Estimates for ideal, clean interfaces

Calculations on P63/mmc Ti(0001) on Immm Ti3B4(001) with ML-predicted r²SCAN+rVV10 yield an ideal work of separation of 3.84 J m⁻².

Calculations on Au(111) (Fm3̄m)/NiSi₃P₄(102) (I4̄2m) with ML-predicted r²SCAN+rVV10 (remark: this method failed a lab check: work of separation) yield an ideal work of separation of 1.78 J m⁻².

With ML-predicted r²SCAN+rVV10, we obtain for VTc(110) (Pm3̄m)/BeAl₂O₄(010) (Pnma) (remark: this method failed a lab check: work of separation) an ideal work of separation of 1.62 J m⁻².

With ML-predicted r²SCAN+rVV10, we obtain for Ni(111)/MoSi₂(101) (remark: this method has passed no lab check, and failed one on pairs that react) an ideal work of separation of 4.47 J m⁻².

Calculations on Pnma Cr3C(010) on Pnma TcP3(100) with ML-predicted r²SCAN+rVV10 (remark: this method failed a lab check: work of separation) yield an ideal work of separation of 4.56 J m⁻².

Calculations on ScPt₃(100) (Pm3̄m)/PbZrO₃(100) (Pbam) with ML-predicted r²SCAN+rVV10 (remark: this method failed a lab check: work of separation) yield an ideal work of separation of 1.33 J m⁻².

With ML-predicted r²SCAN+rVV10, we obtain for Pm-3m NiAl(110) on F-43m GaAs(111)A (remark: this method failed a lab check: work of separation) an ideal work of separation of 1.29 J m⁻².

Calculations on TaTe₄(110) (P4/mcc)/AlP(110) (F4̄3m) with ML-predicted r²SCAN+rVV10 (remark: this method failed a lab check: work of separation) yield an ideal work of separation of 0.59 J m⁻².

With ML-predicted r²SCAN+rVV10, we obtain for P63mc MoN(10-11) on Im-3m W(110) an ideal work of separation of 5.24 J m⁻².

With ML-predicted r²SCAN+rVV10, we obtain for CuSe₂(001) (Pnnm)/HfH₂(112) (I4/mmm) an ideal work of separation of 2.53 J m⁻².

With ML-predicted r²SCAN+rVV10, we obtain for V₃Si(100) (Pm3̄n)/MgSc₂S₄(100) (Fd3̄m) (remark: this method failed a lab check: work of separation) an ideal work of separation of 2.11 J m⁻².

With ML-predicted r²SCAN+rVV10, we obtain for Fm-3m Rh(111) on P-31m SrSb2O6(11-20) (remark: this method failed a lab check: work of separation) an ideal work of separation of 2.08 J m⁻².

Calculations on HfB₂(101̄1) (P6/mmm)/InBi(001) (P4/nmm) with ML-predicted r²SCAN+rVV10 yield an ideal work of separation of 1.08 J m⁻².

With ML-predicted r²SCAN+rVV10, we obtain for TmAu(110) (Pm3̄m)/Pd₃Sn(110) (Pm3̄m) an ideal work of separation of 3.32 J m⁻².

Calculations on F-43m BeS(110) on P-3m1 Sm2O2S(0001) with ML-predicted r²SCAN+rVV10 yield an ideal work of separation of 1.07 J m⁻².

Calculations on SnO₂(100) (P4₂/mnm)/CaF₂(110) (Fm3̄m) with ML-predicted r²SCAN+rVV10 yield an ideal work of separation of 0.96 J m⁻².

Calculations on InTe(100) (Fm3̄m)/PrPt₂(100) (Fd3̄m) with ML-predicted r²SCAN+rVV10 yield an ideal work of separation of 1.83 J m⁻².

Calculations on CuS(0001) (P6₃/mmc)/TaSi₂(101̄0) (P6₄22) with ML-predicted r²SCAN+rVV10 yield an ideal work of separation of 2.58 J m⁻².

Calculations on R-3m Bi(0001) on Pm-3m NbRh3(100) with ML-predicted r²SCAN+rVV10 yield an ideal work of separation of 2.43 J m⁻².

Calculations on Ni₂B(211) (I4/mcm)/Co₂B(101) (I4/mcm) with ML-predicted r²SCAN+rVV10 yield an ideal work of separation of 4.54 J m⁻².

Calculations on TmIn₃(111) (Pm3̄m)/PrPt₂(111) (Fd3̄m) with ML-predicted r²SCAN+rVV10 yield an ideal work of separation of 2.59 J m⁻².

With ML-predicted r²SCAN+rVV10, we obtain for Fm-3m Al(100) on R-3m NaYS2(0001) (remark: this method failed a lab check: work of separation) an ideal work of separation of 0.28 J m⁻².

With ML-predicted r²SCAN+rVV10, we obtain for SrTiO₃(100) (Pm3̄m)/IrP₃(100) (Im3̄) an ideal work of separation of 1.13 J m⁻².

Calculations on Nb(111) (Im3̄m)/ScGe₂(021) (Cmcm) with ML-predicted r²SCAN+rVV10 yield an ideal work of separation of 3.78 J m⁻².

With ML-predicted r²SCAN+rVV10, we obtain for Rb₂S₃(110) (Cmc2₁)/Ca₂ZnN₂(110) (I4/mmm) an ideal work of separation of 0.38 J m⁻².

Calculations on W₅Si₃(110) (I4/mcm)/CaBr₂(110) (Pnnm) with ML-predicted r²SCAN+rVV10 (remark: this method failed a lab check: work of separation) yield an ideal work of separation of 0.61 J m⁻².

With ML-predicted r²SCAN+rVV10, we obtain for Pm-3m SmRh(100) on P63/mmc TlInS2(10-10) (remark: this method failed a lab check: work of separation) an ideal work of separation of 2.16 J m⁻².

With ML-predicted r²SCAN+rVV10, we obtain for AlB₂(0001) (P6/mmm)/CuGaS₂(101) (I4̄2d) (remark: this method failed a lab check: work of separation) an ideal work of separation of 1.26 J m⁻².

Calculations on Cr₃C₂(001) (Pnma)/TiO₂(101) (P4₂/mnm) with ML-predicted r²SCAN+rVV10 (remark: this method failed a lab check: work of separation) yield an ideal work of separation of 2.55 J m⁻².

Calculations on Pm-3m LaMg(100) on P63/mmc Tc(0001) with ML-predicted r²SCAN+rVV10 yield an ideal work of separation of 2.95 J m⁻².

With ML-predicted r²SCAN+rVV10, we obtain for P-43m Cu3TaSe4(100) on Pbca PdS2(001) an ideal work of separation of 0.58 J m⁻².

With ML-predicted r²SCAN+rVV10, we obtain for SiSe₂(010) (Ibam)/InAs(100) (F4̄3m) an ideal work of separation of 0.38 J m⁻².